Estimates from a network trained on simulations (not first-principles results)

According to ML-r²SCAN+U, tetragonal NiSr$_{3}$O$_{4}$ (space group I4/mmm, no. 139) has a predicted band gap of 2.37 eV.